Estimates for ideal, clean interfaces

According to estimated r2SCAN+rVV10, CaNb₂O₄(010) (Pbcm)/PtS(110) (P4₂/mmc) has an interface separation energy of 1.79 J m⁻².
According to estimated r2SCAN+rVV10, Nb₂O₅(001) (C2/c)/ZnIn₂Te₄(100) (I-4) has an interface separation energy of 0.19 J m⁻².
At the estimated r2SCAN+rVV10 level, P6/mmm TiB2(0001) on Pm-3m YPt3(111) shows an interface separation energy of 5.59 J m⁻².
At the estimated r2SCAN+rVV10 level, Im-3m W(111) on I4/m Zr5Te4(100) shows an interface separation energy of 2.58 J m⁻².
At the estimated r2SCAN+rVV10 level, Pa(110) (I4/mmm)/AlSb(111)A (F-43m) (remark: this method failed a lab check: work of separation) shows an interface separation energy of 2.24 J m⁻².
According to estimated r2SCAN+rVV10, Fe₃Si(110) (Fm-3m)/AgInS₂(110) (I-42d) (remark: this method failed a lab check: work of separation) has an interface separation energy of 2.14 J m⁻².
According to estimated r2SCAN+rVV10, YCuO₂(11-20) (P6₃/mmc)/Cs₂GeF₆(111) (Fm-3m) has an interface separation energy of 0.49 J m⁻².
At the estimated r2SCAN+rVV10 level, V₃Si(100) (Pm-3n)/MgSc₂S₄(100) (Fd-3m) (remark: this method failed a lab check: work of separation) shows an interface separation energy of 2.11 J m⁻².
At the estimated r2SCAN+rVV10 level, MoGe₂(100) (Pnma)/CuSe₂(010) (Pnnm) shows an interface separation energy of 1.36 J m⁻².
At the estimated r2SCAN+rVV10 level, Cu₃Al(100) (Pmmn)/Ba₂TiSi₂O₈(100) (P4bm) (remark: this method failed a lab check: work of separation) shows an interface separation energy of 0.83 J m⁻².
According to estimated r2SCAN+rVV10, Mg(0001) (P6₃/mmc)/Cu₃Al(100) (Pmmn) has an interface separation energy of 2.08 J m⁻².
At the estimated r2SCAN+rVV10 level, Pd₄S(100) (P-42₁c)/ZrSi(001) (Cmcm) shows an interface separation energy of 4.28 J m⁻².
According to estimated r2SCAN+rVV10, KLaS₂(10-14) (R-3m)/WSe₂(0001) (P6₃/mmc) has an interface separation energy of 0.35 J m⁻².
At the estimated r2SCAN+rVV10 level, Fm-3m Co2FeAl(111) on F-43m BeS(110) (remark: this method failed a lab check: work of separation) shows an interface separation energy of 1.32 J m⁻².
At the estimated r2SCAN+rVV10 level, Cu(100) (Fm-3m)/Tc(10-11) (P6₃/mmc) shows an interface separation energy of 4.15 J m⁻².
At the estimated r2SCAN+rVV10 level, P6222 TaGe2(10-10) on I4/mmm In(101) shows an interface separation energy of 1.87 J m⁻².
According to estimated r2SCAN+rVV10, the Si-terminated V₃Si(111)–Ga(010) interface (remark: this method has passed no lab check, and failed one on pairs that react) has a work of interfacial separation per unit area of 2.77 J m⁻².
According to estimated r2SCAN+rVV10, Fm-3m Co2MnSi(110) on Pm-3m KNiF3(100) (remark: this method failed a lab check: work of separation) has an interface separation energy of 1.1 J m⁻².
At the estimated r2SCAN+rVV10 level, P4/mmm MnIr(110) on P63/mmc Hf2S(10-12) shows an interface separation energy of 3.98 J m⁻².
At the estimated r2SCAN+rVV10 level, Na(110) (Im-3m)/TaN(100) (Fm-3m) shows an interface separation energy of 0.67 J m⁻².
According to estimated r2SCAN+rVV10, P21/c As2S3(010) on F-43m TiNiSn(110) has an interface separation energy of 1.84 J m⁻².
At the estimated r2SCAN+rVV10 level, the Mo₂N(101)–CuZn(110) interface (remark: this method has passed no lab check, and failed one on pairs that react) shows a work of interfacial separation per unit area of 2.69 J m⁻².
According to estimated r2SCAN+rVV10, InP(111)B (F-43m)/ZnTe(111)A (F-43m) has an interface separation energy of 1.97 J m⁻².
According to estimated r2SCAN+rVV10, TaNi₃(010) (Pmmn)/PbF₄(001) (I4/mmm) (remark: this method failed a lab check: work of separation) has an interface separation energy of 6.22 J m⁻².